Estimated by a model fitted to DFT

ML-predicted HSE06 predicts that one Pd atom in place of a host Si atom next to Au at a site normally held by Si in Si-I has a Fermi-level-dependent binding energy at mid-gap of 1.51 eV. ML-estimated HSE06 gives a nearest-neighbor pair of substitutional sulfur on the oxygen sublattice and niobium in place of one titanium atom in anatase (TiO2) a binding energy (positive if they attract) (Nb_Ti(+1) + S_O(+6) → Nb_Ti–S_O(+7)) of -0.55 eV. ML-estimated r2SCAN predicts that Bi on the Pt site paired with a Pt vacancy in Pt (fcc) has an energy barrier for diffusion (excluding formation) of 1.67 eV. surrogate HSE06 predicts that Fe on Ti's site next to Zn on Sr's site in antiferrodistortive SrTiO3 has a binding energy (positive if they attract) (Fermi level at mid-gap) of 0.01 eV. surrogate HSE06 predicts that a nearest-neighbor pair of Ga at a P site and F at a P site in zinc-blende InP has a binding energy, neutral complex from neutral partners of 1.59 eV. surrogate r2SCAN predicts that the Zr interstitial, q = +4 in rhombohedral LiTaO3 has a migration barrier of 3.11 eV. ML-estimated HSE06 predicts that the nearest-neighbour configuration of S on the O sublattice and In at a site normally held by Zr in monoclinic ZrO2 (remark: shallow levels aren't counted) has a +5/+3 level below the conduction band minimum of 4.1 eV. surrogate HSE06 gives Ba on Al's site next to Be on Al's site in theta-Al2O3 a binding energy of the complex formed via Ba_Al(+1) + Be_Al(+1) → Ba_Al–Be_Al(+2) of 1.24 eV. ML-estimated r2SCAN gives W_i [+6] in zinc-blende GaP a kinetic barrier to long-range diffusion of 2.67 eV. surrogate HSE06 gives the nearest-neighbour configuration of a single Mg atom replacing Si and Fe at an interstitial site in quartz (SiO2) [P3221] (remark: shallow levels aren't counted) a +1/0 ionization level above the VBM of 2.46 eV. ML-predicted HSE06 gives the Sn_Hf-N_i pair in monoclinic HfO2 an energy released by the reaction Sn_Hf(0) + N_i(+3) → Sn_Hf–N_i(+3) of 0.56 eV. ML-predicted HSE06 gives I on O's site next to La on Zr's site in Hf0.5Zr0.5O2 in hafnia's polar orthorhombic form, with Hf and Zr in alternate (001) planes a fixed-charge binding energy (q = +4) of 1.26 eV.